Properties predicted by machine learning for known or invented materials (not first-principles results)

Sr2RhSc3Ga4 [P-4m2] by ML-r2SCAN -> predicted bandgap 0.00 eV
Rb2KSbSe4 [I-42m] by ML-r²SCAN+rVV10 -> predicted bandgap 1.93 eV